Estimated by a model fitted to DFT

rhombohedral Ti5Al2C3 (0001) covered by tetragonal TaMoN (001) / ML-estimated r2SCAN+rVV10 / work of separation 3.5 J m⁻²
cubic K2Se (111) covered by trigonal TiSe2 (0001) / ML-estimated r2SCAN+rVV10 (remark: this method failed a lab check: work of separation) / work of separation 0.3 J m⁻²
Fe (110)/RhSi (110) interface / ML-estimated r2SCAN+rVV10 (remark: this method has passed no lab check, and failed one on pairs that react) / work of separation 3.7 J m⁻²
hexagonal LaCu2 (10-10) covered by TiSi2 (111) [Fddd] / ML-estimated r2SCAN+rVV10 / work of separation 2.7 J m⁻²
SiC (110) [F-43m] covered by tetragonal W2B (211) / ML-estimated r2SCAN+rVV10 (remark: this method failed a lab check: work of separation) / work of separation 4 J m⁻²
P4/nmm PbClF(001) on Fd-3m ZnAl2O4(100) / ML-estimated r2SCAN+rVV10 / work of separation 1.1 J m⁻²
orthorhombic In4Se3 (100) covered by tetragonal NbIr (110) / ML-estimated r2SCAN+rVV10 (remark: this method failed a lab check: work of separation) / work of separation 2.5 J m⁻²
hexagonal NbSi2 (10-10) covered by cubic ScPt (110) / ML-estimated r2SCAN+rVV10 / work of separation 3.2 J m⁻²
monoclinic NbTe2 (20-1) covered by orthorhombic Cu2GeTe3 (101) / ML-estimated r2SCAN+rVV10 / work of separation 0.5 J m⁻²
tetragonal Mn3Ga (001) covered by tetragonal WSi2 (110) / ML-estimated r2SCAN+rVV10 / work of separation 3.8 J m⁻²
I41md NbP(101) on P3121 IrGe4(10-11) / ML-estimated r2SCAN+rVV10 / work of separation 2.5 J m⁻²
orthorhombic Zr2Se (100) covered by cubic YZn (110) / ML-estimated r2SCAN+rVV10 / work of separation 1.9 J m⁻²